indium in gold at 600 K; ML-DFT (r2SCAN); free energy of grain boundary segregation: -0.3 eV